Estimated by a model fitted to DFT

Crystal & Space group & System & Theory & Remark & Result \\
\hline
InP & - & defect pair of substitutional As on the In site and substitutional Lu on the In site & ML-DFT-HSE06 & shallow levels aren't counted & charge-state transition level (+1/0) referenced to the VBM 0.84 eV \\
β-Si$_{3}$N$_{4}$ & - & defect pair of substitutional P on the Si site and substitutional Zn on the Si site & estimated DFT-HSE06 & shallow levels aren't counted & charge-state transition level (+1/0) referenced to the VBM 0.14 eV \\
monoclinic Ga$_{2}$O$_{3}$ & - & defect pair of substitutional Y on the Ga site and substitutional Zn on the Ga site & ML-estimated DFT-HSE06 & shallow levels aren't counted & charge-state transition level (0/-1) referenced to the VBM 1 eV \\
MgO & - & defect pair of substitutional La on the Mg site and a Cr interstitial & ML-DFT-HSE06 & shallow levels aren't counted & charge-state transition level (+1/0) referenced to the VBM 6.33 eV \\
m-HfO$_{2}$ & - & defect pair of substitutional F on the O site and a Fe interstitial & ML-DFT-HSE06 & shallow levels aren't counted & charge-state transition level (-1/-3) referenced to the VBM 5.69 eV \\
rutile SnO$_{2}$ & - & defect pair of substitutional Mg on the Sn site and substitutional Zr on the Sn site & surrogate DFT-HSE06 & shallow levels aren't counted & charge-state transition level (-1/-2) referenced to the VBM 1.42 eV \\
h-BN & P6$_{3}$/mmc, #194 & defect pair of substitutional Mn on the B site and a Cl interstitial & surrogate DFT-HSE06 & shallow levels aren't counted & charge-state transition level (+2/+1) referenced to the VBM 0.12 eV \\
wurtzite BeO & P63mc & Cu on Be's site next to Sb on Be's site & estimated DFT-HSE06 & shallow levels aren't counted & charge-state transition level (+2/+1) referenced to the VBM 3.56 eV \\
ordered Hf$_{0.5}$Zr$_{0.5}$O$_{2}$ & Pc, #7 & defect pair of substitutional Mg on the Hf site and substitutional W on the Zr site, alloy with ordered site occupancy & ML-predicted DFT-HSE06 & shallow levels aren't counted & charge-state transition level (+3/+2) referenced to the VBM 0.48 eV \\
GaN & - & defect pair of substitutional Zn on the Ga site and an O interstitial & ML-estimated DFT-HSE06 & shallow levels aren't counted & charge-state transition level (-1/-3) referenced to the VBM 3.16 eV \\
hafnon (HfSiO$_{4}$) & - & defect pair of substitutional Ga on the Hf site and substitutional Sr on the Hf site & ML-estimated DFT-HSE06 & shallow levels aren't counted & charge-state transition level (-1/-2) referenced to the VBM 1.62 eV \\
Si & - & defect pair of a substitutional Au dopant and a Cu interstitial & ML-DFT-HSE06 & shallow levels aren't counted & charge-state transition level (+1/0) referenced to the VBM 0.31 eV \\